Estimates, from a fitted model

# ML-estimated band gap energy [eV]; ML-estimated bulk modulus B [GPa]; ML-estimated atomic volume [Å³/atom]; ML-estimated energy of formation [eV/atom]; ML-estimated thermal expansion coefficient [10⁻⁶/K]
Bi2CoMnO6 | 1.29, 111, 12.14, -1.5, 11.1
Bi3I7O10Sb6 | 1.87, 36.1, 23.2, -1.1, 19.4
Cu3Mn4O12Pb | 0.63, 195, 9.74, -1.5, 8.8
Ga5NaO8 | 4.58, 117, 12.10, -2.2, 8.5
Ga1.9Ce0.1FeS4 | 1.61, 45.1, 20.2, -0.9, 10.2
Ag2GeAs2 | 0.49, 70, 20.6, 0.00, 16.6
LaGaHgS4 | 2.85, 52, 23.9, -1.3, 11.2
La1.41Bi0.59S3 | 1.45, 62, 24.4, -1.8, 14.3